Output of a DFT surrogate for real and hypothetical materials (not first-principles results):

| compound | space group | system | functional | remark | result |
|---|---|---|---|---|---|
| ThAu2FeGe | P4/nmm, No. 129 | - | ML-r²SCAN | - | predicted bandgap energy 0.00 eV |
| glassy Si27.2Ta8.6O40.4N23.7 | - | - | ML-r²SCAN | a learned potential made the glass | predicted gap with tail states 2.35 eV |
| glassy Si-B-Al-O (cation ratio Si:B:Al = 67:22:11) | - | - | ML-r²SCAN | a learned potential made the glass | low-frequency dielectric constant 3.90 |
| Zn2BaO3 | Imm2 | (010) surface, from the bulk band edges | ML-r²SCAN | - | ionisation energy 5.06 eV |
| film of Al3Sc (111) on Mo5Si3 (101) | - | - | ML-r2SCAN+rVV10 | this method failed a lab check | work of separation (WoS) 3.29 J m-2 |
| film of Nb (110) on MgF2 (110) | - | - | ML-r2SCAN+rVV10 | this method failed a lab check | work of separation (WoS) 0.81 J m-2 |
| film of Fe3C (011) on TiAl3 (001) | - | - | ML-r2SCAN+rVV10 | this method failed a lab check | work of interfacial separation 3.96 J m-2 |
| Zr3O5 | Cc, No. 9 | - | ML-r2SCAN+U, with HSE06's ε∞ | - | εs 27.0 |
| Tl3Te2 | P-3m1 | neutral Te vacancy, Te-rich | ML-r²SCAN | - | formation energy 1.11 eV |
| Zr5RuMn2(100) slab | I4/mcm, No. 140 | - | ML-r²SCAN | - | work function Φ 3.51 eV |
| Pd7Se4(013) slab | P2_12_12, No. 18 | - | ML-r²SCAN | - | r2SCAN-calculated carbon adsorption energy ΔE_C 2.93 eV |
| AlHf3Pd8 | R3m, No. 160 | - | ML-r²SCAN | - | predicted bandgap energy 0.00 eV |